crystal, symmetry, theory, bulk modulus B [GPa]
Ba(SbF6)F, "P-1, #2", ML-r2SCAN, 32.6
Sn3LaS4, "P2/c, #13", ML-r²SCAN+rVV10, 46.0
Zr3Te2Cl2, "P-3m1, #164", ML-PBEsol, 37.5
Mn4PdTe8, C2/m, ML-r2SCAN, 39.3
Co2Ru3Ga, "P-3m1, #164", ML-r2SCAN, 243
ScPt2Rh, "P4/mmm, #123", ML-r2SCAN, 217
Ba3SrZr2Re2O12, R3, ML-r2SCAN, 173
Pt2GeSe2, "Pbcn, #60", ML-r2SCAN, 118
Mg14CoMnO16, P4/mmm, ML-r²SCAN+U, 168
Ag3Zn2Zr4, "C222, #21", ML-r2SCAN, 112
C2H12FeN10Se6, "P-1, #2", ML-r²SCAN+rVV10, 19.9
Ra5YSe6, "R-3m, #166", ML-r2SCAN, 40.2